| Formula | Symmetry | Theory | Hole effective mass including the polaron correction [m₀] |
|---|---|---|---|
| magnesium gallium selenide | P$\bar{1}$ | ML-r2SCAN | 1.50 |